The ML-estimated atomic volume exhibited by PdBi<sub>6</sub>Pb<sub>4</sub>S<sub>14</sub> is 23.6 Å³.